| crystal | symmetry | theory | Re εr at 633 nm wavelength |
|---|---|---|---|
| intermetallic Ca4La4Cu4Pt3 | Imm2 | ML-r2SCAN | -6.3 |
| intermetallic CaFe2In2 | P2_1/m | ML-r2SCAN | -3.7 |
| Au4Ca3MgPd2Sn16 | R-3m | ML-r2SCAN | -13.2 |
| MnFe4Cu3Ge2O2 | C2/m | ML-r2SCAN | 1.3 |
| AgRhSn5 | P4/mmm | ML-r2SCAN | -12.8 |
| rhodium silver germanide (Rh2AgGe8) | C2/m | ML-r2SCAN | 4.4 |
| C4In4Ta6VW | R3m | ML-r2SCAN | 5.5 |
| CuIr2Te | P4mm | ML-r2SCAN | 1.9 |